Estimates from a network trained on simulations for known or invented materials

[ML-r2SCAN+rVV10 with HSE06 band edges] monolayer h-BN/ZrSiTe interface (remark: this method failed a lab check): Schottky barrier height for electrons = 3.7 eV
[ML-r2SCAN+rVV10 with HSE06 band edges] monolayer PdSe2/Ir (111) interface (remark: this method failed a lab check): Schottky barrier height for electrons = 1.1 eV